All values below are estimates from a machine-learned model of what the named method would give, not calculations or measurements. Some random noise has been added.

Note that the ML-estimated r2SCAN impurity-modified work of separation for Pt(001) on antifluorite-type Li2O(110) with N at a coverage of 1/3 ML between them (remark: not checked against measurements) is 0.75 J/m².
Entry for the Tl(0001)/PtCoO2(11-20) (delafossite structure) interface after the addition of 6.9 atoms/nm² of Mn (remark: not checked against measurements): ML-estimated r2SCAN relaxed work of separation = about 1.8 J/m².
For the dopant-decorated vacancy Ga4V in germanium (remark: all defects neutral), the ML-estimated HSE06 total binding energy is 2.5 eV.
Note that the ML-estimated HSE06 defect-defect binding energy for the P_S substitutional defect and an added Ta atom on top of the layer on neighbouring sites in monolayer WS2 (remark: all defects neutral) is 2.2 eV.
For the best-site segregation energy (interface minus semiconductor interior) of the Ta interstitial at the plane of contact between Zr2Si (relaxed from COD 2310931) and Ge(111) (remark: an idealized interface), ML-estimated r2SCAN yields -3.4 eV.
Evaluating the segregation energy (final minus initial energy as the dopant leaves the semiconductor interior for the best interface site) for the Tm/SiGe(001) heterointerface hosting Bi occupying one Si site (remark: an idealized interface) with ML-estimated r2SCAN gives -1.44 eV.
ML-estimated HSE06 predicts the binding energy (neutral pair relative to its separate neutral parts, positive if bound) for a complex of H at an interstitial site and P occupying one O site at nearest-neighbour separation in quartz-type GeO2 to be 2.73 eV.
With ML-estimated r2SCAN, the interfacial segregation energy (energy at the preferred interface site, taking the semiconductor interior as zero) for the Tl/Si(001) heterointerface hosting Se substituting for Si (remark: an idealized interface) is -2.9 eV.
Our ML-estimated r2SCAN+rVV10 estimate of the relaxed separation work for an interface holding a sheet density of 1.2e15 N atoms per cm² between Bi(0001) and ZrO2(001) (baddeleyite structure) (remark: this method failed a lab check: a work of adhesion's change between two substrates) is about 0.5 J/m2.
ML-estimated r2SCAN+rVV10 | the Au(111)/C40-type NbSi2(11-21) junction incorporating S at 12.1 atoms per nm² (remark: this method has passed no lab check, and failed one on pairs that react) | relaxed interfacial work of separation | 0.54 J/m2
This section concerns a vacancy with one B and three Te on neighbouring lattice sites in silicon (remark: all defects neutral), whose total vacancy-dopant binding energy in ML-estimated HSE06 is about 9.6 eV.
If ML-estimated r2SCAN+rVV10 is used for Mo(110) on V-ended V3Si(001) (A15 structure) with H at a coverage of 3/4 ML trapped beneath the film (remark: this method has passed no lab check, and failed one on pairs that react), the resulting relaxed film-substrate work of separation is about 3.61 J/m².
The ML-estimated HSE06 prediction for the binding energy of one Si atom in place of a host S atom next to the Mo-on-W substitution in monolayer WS2 (remark: all defects neutral) is 1.1 eV.
For the Na_i defect as a nearest neighbour of interstitial O in SiGe, ordered as zinc blende (the real alloy is random), the neutral complex binding energy at the ML-estimated HSE06 level of theory is about 1.1 eV.
